1. Sn3GeO8 (Immm), interstitial Fe: ML-r2SCAN, against HSE06's band edges depth of the defect's deepest level from the nearer band edge 1.00 eV
2. NaNbO3 (R-3), interstitial Cu: ML-r2SCAN, against HSE06's band edges depth of the defect's deepest level from the nearer band edge 2.52 eV
3. Zr3N4 (Pnma), Te on Zr's site: ML-r2SCAN, against HSE06's band edges depth of the defect's deepest level from the nearer band edge 0.62 eV
4. indium tin oxide In4Sn3O12 (P-1, no. 2), silver-on-tin substitution: ML-r2SCAN, against HSE06's band edges depth of the defect's deepest level from the nearer band edge 1.33 eV
5. LaNaTe2 (P-421m), Te vacancy: ML-r2SCAN+rVV10, against HSE06's band edges depth of the defect's deepest level from the nearer band edge 0.63 eV
6. zinc cobalt oxide Zn6CoO8 (Fm-3m, no. 225), copper-on-zinc substitution: ML-r2SCAN, against HSE06's band edges depth of the defect's deepest level from the nearer band edge 0.88 eV
7. trigonal hafnium molybdate (P-31c, no. 163), titanium-on-hafnium substitution: ML-r2SCAN+rVV10, against HSE06's band edges depth of the defect's deepest level from the nearer band edge 0.78 eV
8. ordered Mg0.5Cd0.5SiP2 (I-4, no. 82), indium-on-silicon substitution: ML-r2SCAN, against HSE06's band edges depth of the defect's deepest level from the nearer band edge 0.312 eV
9. yttrium aluminum nitride YAl3N4 (Amm2, no. 38), zinc-on-aluminum substitution: ML-r2SCAN, against HSE06's band edges depth of the defect's deepest level from the nearer band edge 0.97 eV
10. Lu3CuSiSe7 (P63), Sb on Se's site: ML-r2SCAN, against HSE06's band edges depth of the defect's deepest level from the nearer band edge 0.95 eV
11. GaZnAsS (R3m, no. 160), silicon-on-gallium substitution: ML-r2SCAN, against HSE06's band edges depth of the defect's deepest level from the nearer band edge 0.201 eV
12. BaTe2O6 (Cmcm, no. 63), antimony-on-tellurium substitution: ML-r2SCAN, against HSE06's band edges depth of the defect's deepest level from the nearer band edge 1.15 eV